Estimated by a model fitted to DFT

Within ML-r2SCAN+rVV10, the ScAl3 (110) (Pm-3m)/CdS (10-10) (P63mc) interface (remark: this method failed a lab check: work of separation) is found to have a work of separation of 1.26 J/m^2.
Within ML-r2SCAN+rVV10, the Ba3P2O8 (0001) (R-3m)/Zn2PN3 (100) (Cmc21) interface is found to have a work of separation of 0.68 J/m^2.
Within ML-r2SCAN+rVV10, the Co2B (211) (I4/mcm)/ZrN (100) (Fm-3m) interface is found to have a work of separation of 3.05 J/m^2.
the SrPd5 (0001) (P6/mmm)/MoS2 (0001) (P63/mmc) interface was studied in ML-r2SCAN+rVV10 (remark: this method failed a lab check: work of separation), where its work of separation equals 1.59 J/m^2.
Within ML-r2SCAN+rVV10, P-6m2 MoC(10-11) on I4mm BaSrTi2O6(100) [perovskite (110)] (remark: this method failed a lab check: work of separation) is found to have a work of separation of 2.17 J/m^2.
the ScRh3 (110) (Pm-3m)/Zr (0001) (P63/mmc) interface was studied in ML-r2SCAN+rVV10, where its work of separation equals 5.23 J/m^2.
R-3 SbI3(01-12) on R-3c Al2O3(01-12) was studied in ML-r2SCAN+rVV10, where its work of separation equals 0.39 J/m^2.
the Ta2Se (001) (P4/nmm)/In2Si2O7 (110) (C2/m) interface was studied in ML-r2SCAN+rVV10 (remark: this method failed a lab check: work of separation), where its work of separation equals 0.56 J/m^2.
Fd-3m LaMg2(110) on Fm-3m Rh(100) was studied in ML-r2SCAN+rVV10, where its work of separation equals 4.1 J/m^2.
the Ni (111) (Fm-3m)/Zn2SnO4 (001) (Imma) [spinel (100)] interface was studied in ML-r2SCAN+rVV10 (remark: this method failed a lab check: work of separation), where its work of separation equals 1.81 J/m^2.
the Ac (100) (Fm-3m)/Ru (0001) (P63/mmc) interface was studied in ML-r2SCAN+rVV10, where its work of separation equals 3.13 J/m^2.
Fddd TiGe2(001) on P4/nmm SrHBr(001) was studied in ML-r2SCAN+rVV10 (remark: this method failed a lab check: work of separation), where its work of separation equals 0.41 J/m^2.
Pm-3m ScAl3(100) on Pm-3m SmRh(110) was studied in ML-r2SCAN+rVV10, where its work of separation equals 2.88 J/m^2.
Within ML-r2SCAN+rVV10, the Ta2Ni (110) (I4/mcm)/Ni3Ge (111) (Pm-3m) interface is found to have a work of separation of 5.26 J/m^2.
Within ML-r2SCAN+rVV10, the Nb3Au (100) (Pm-3n)/Er2O2Se (01-11) (P-3m1) interface (remark: this method failed a lab check: work of separation) is found to have a work of separation of 1.77 J/m^2.
Within ML-r2SCAN+rVV10, the Mg2Ge (110) (Fm-3m)/SiC2N4 (110) (Pn-3m) interface is found to have a work of separation of 0.9 J/m^2.
F-43m GaAs(100) on I-42d CuAlTe2(001) was studied in ML-r2SCAN+rVV10, where its work of separation equals 1.55 J/m^2.
the Al (111) (Fm-3m)/Bi2Se3 (0001) (R-3m) interface was studied in ML-r2SCAN+rVV10 (remark: this method failed a lab check: work of separation), where its work of separation equals 0.5 J/m^2.
Within ML-r2SCAN+rVV10, the LaCrO3 (100) (Pnma)/LaAlO3 (10-14) (R-3c) interface is found to have a work of separation of 3.61 J/m^2.
Within ML-r2SCAN+rVV10, the KLaO2 (10-14) (R-3m)/SrTiO3 (110) (Pm-3m) interface is found to have a work of separation of 0.63 J/m^2.
Fm-3m ZrO2(111) on Fm-3m SrO(100) was studied in ML-r2SCAN+rVV10, where its work of separation equals 0.5 J/m^2.
Within ML-r2SCAN+rVV10, the Co2MnSi (111) (Fm-3m)/Pb3O4 (110) (Pbam) interface (remark: this method failed a lab check: work of separation) is found to have a work of separation of 1.97 J/m^2.
Fm-3m K2PtCl6(111) on P63/mmc K3Sb(0001) was studied in ML-r2SCAN+rVV10, where its work of separation equals 0.6 J/m^2.
Within ML-r2SCAN+rVV10, I4/mmm K2MgH4(001) on P63/m PrBr3(10-10) is found to have a work of separation of 0.18 J/m^2.